# A fitted model's guesses (not calculations)

According to ML-r2SCAN with HSE06 band edges, InAlAs2 (110) contacted by NbNi3 (remark: this method failed a lab check) has an electron Schottky barrier of 0.48 eV.
According to ML-r2SCAN with HSE06's shift, non-crystalline (Al2O3)0.887(SrO)0.113 (remark: a learned potential made the glass; this method failed a lab check) has a predicted Eg (Tauc) of 5.49 eV.